Every entry in this file is a machine-learned estimate of what the listed functional would return, not a calculated or measured result. Some random noise has been added.

For the interfacial work of separation (both surfaces relaxed, impurity retained by the one that binds it more strongly) of an overlayer of Sn(100) on rock salt-type ZrN(110) with a sheet density of 7.3e14 B atoms per cm² at the buried interface (remark: not checked against measurements), ML-r2SCAN yields about 1.3 J/m².
The ML-r2SCAN functional places the interfacial segregation energy for one Ta atom in an interstitial position at the TiAl (L10)/Si(001) interface (remark: an idealized interface) at about -2.9 eV.
Modelling the nearest-neighbour pair of In on the Si sublattice and one Au atom in place of a host Si atom in SiGe, ordered as zinc blende (the real alloy is random) with ML-HSE06, one finds that the pairing energy (isolated neutral defects minus neutral pair, positive if bound) is 0.5 eV.
ML-r2SCAN puts the segregation energy (best interface site versus semiconductor bulk, negative values favour pile-up) for AuAl2 on Si(001) with the Ru interstitial at the interface (remark: an idealized interface) at -2.72 eV.
The ML-HSE06 functional places the pair binding energy for an interstitial Au atom with Y on a host lattice site as its nearest neighbour in silicon (remark: all defects neutral) at about 2.0 eV.
According to ML-HSE06, the pair stabilization energy (energy saved by combining two neutral defects into a neutral complex) for the N_i defect and Sb at a site normally held by In on neighbouring sites in InP (F-43m) equals 1.3 eV.
For a layer of Mo(110) on a substrate of B-type pentoxide-type Nb2O5(111) with 1.4e15 S atoms per square centimetre sandwiched between them (remark: this method failed a lab check: a work of adhesion's change between two substrates), the ML-r2SCAN+rVV10 relaxed interfacial work of separation is about 0.4 J/m².
Question: For an overlayer of Ag(001) on Mo2N(001) (anti-anatase structure) with Cl at 12.5 atoms per nm² at the buried interface (remark: not checked against measurements), what is the separation energy per unit area (after relaxation, impurity kept on the side that minimizes the energy) in ML-r2SCAN? Answer: 1.5 J/m2.
For Ca at a site normally held by La next to substitutional Mn on the La site in hexagonal La2O3, the neutral binding energy (referenced to the two isolated neutral defects, positive if pairing is favoured) at the ML-HSE06 level of theory is 0.75 eV.
For germanium containing interstitial Cl and substitutional Si on the Ge site as nearest neighbours, ML-HSE06 gives the pair dissociation energy (energy needed to split the neutral pair into isolated neutral defects) as about 0.30 eV.
This section concerns Si at a site normally held by O with a single Si atom replacing O as its nearest neighbour in β-Ga2O3, whose neutral binding energy (referenced to the two isolated neutral defects, positive if pairing is favoured) in ML-HSE06 is about -1.2 eV.
